# ML estimates for real and hypothetical materials (not simulated directly)

[ML-r2SCAN] Sc2Ni2Ge2Rh9(121) surface (P4_2/m): surface energy σ = 1.94 J/m^2
[ML-HSE06] Cu3TeS (P2_1/m): predicted band gap E_g = 0.00 eV
[ML-r2SCAN] Ta3Te4 (P63/m): room-temperature resistivity = 275 μΩ·cm
[ML-r2SCAN] Y2GeSi (Pnma): enthalpy of formation = -0.90 eV atom⁻¹
[ML-r2SCAN+rVV10] Si0.67Hf0.33O0.53N0.98 glass (remark: a learned potential made the glass): tensile modulus = 169 GPa
[ML-r2SCAN with HSE06 band edges] Rh2Sn contact on germanium(111) (remark: this method failed a lab check): n-type barrier height = 0.68 eV
[ML-r2SCAN+rVV10] monolayer PdSe2 on Au(100): unrelaxed work of separation W_sep = 0.96 J/m^2
[ML-r2SCAN] CuPtO3(010) surface (P2_1/c): surface energy σ = 1.56 J/m^2
[ML-PBEsol] ZrTcZn4 (F-43m): room-temperature resistivity = 55 μΩ·cm
[ML-r2SCAN] ZnNiW2O8 (P2/c): static relative permittivity = 16.1
[ML-HSE06] ZnS (P3m1), Zn_{i} (remark: further charges may be stable): charge-state transition level (+/0) referenced to the VBM = 2.40 eV
[ML-r2SCAN] Sm2Ti2O5S2 (I4/mmm): effective mass of electrons = 0.86 m₀
[ML-r2SCAN+rVV10] single-layer zirconium trisulfide on a copper(100) electrode: unrelaxed work of separation W_sep = 2.07 J/m^2
[ML-HSE06] ScCuTe2(121) surface (P2_1/m), from the bulk band edges: ionization potential = 4.94 eV
[ML-r2SCAN] TiAg2GeSeO7 (P63mc): shear modulus G = 26.2 GPa
[ML-r2SCAN] Ca2ScGaO5 (Cmc2_1): effective mass of electrons = 0.51 m₀